Estimates only: a machine-learned model predicted what each named method would give, and no value below is a calculation or measurement. Some random noise has been added.

ML-estimated HSE06 puts the binding energy (positive if they attract) (between neutral defects) for Sc at an interstitial site next to S at an interstitial site in zincblende Si0.5Ge0.5 (#216, ordered alloy) at 2.2 eV.
The ML-estimated r2SCAN+rVV10 data give the relaxed adhesion energy (work per area to split the interface, minimized over which surface keeps the impurity) for an interface holding F at a dose of 9.4e14 cm^-2 between Co(0001) and Mo₂C(101) (remark: this method has passed no lab check, and failed one on pairs that react) as 0.49 J/m^2.
Here the binding energy (neutral pair from neutral constituents, energy released on pairing) for Be on C's site next to Mn on C's site in C (Fd-3m) is given by ML-estimated HSE06 as 1.79 eV.
Our ML-estimated r2SCAN estimate of the solute segregation energy (energy with the dopant at its preferred interface site less that with it in the semiconductor) for one Pt atom in an interstitial position at the Y₅Si₃ (Mn5Si3 type)/Ge(001) interface (remark: an idealized interface) is -4.72 eV.
This section concerns an extra Ta atom between lattice sites at the interface between a-Si₀.₇Ge₀.₃O₂ and Si(001) (remark: an idealized interface; a learned potential made the glass), whose best-site segregation energy (interface minus semiconductor interior) in ML-estimated r2SCAN is -1.41 eV.
For the (S_O–Mg_Ti) defect complex in anatase (TiO2), ML-estimated HSE06 gives the pair binding energy (> 0 is attractive) for neutral defects as 0.64 eV.
For the binding energy (energy released when two neutral defects form a neutral pair) of a vacant Se site and one Na atom adsorbed on the sheet side by side in single-layer MoSe₂, ML-estimated HSE06 yields 1.6 eV.
ML-estimated r2SCAN | the Ni₃B/Si(110) interface with Al occupying one Si site (remark: an idealized interface) | interface segregation energy (lowest-energy interface site minus semiconductor bulk site) | -1.32 eV
For a vacancy of Si next to Bi on Ge's site in zinc-blende SiGe (F-43m, an ordered alloy), ML-estimated HSE06 gives the binding energy for neutral defects (positive = bound) as 2.00 eV.
